Estimates for ideal, clean interfaces

{"compound": "Ag(111) coating on Sn-terminated Ti₂SnC(0001) (211 MAX type)", "method": "ML-predicted r2SCAN+rVV10", "remark": "this method has passed no lab check, and failed one on pairs that react", "work of separation [J/m²]": 1.77}
{"compound": "P6/mmm TaB2(10-11) on Fm-3m Na2O(110)", "method": "ML-predicted r2SCAN+rVV10", "remark": "this method failed a lab check: work of separation", "work of separation [J/m²]": 1.18}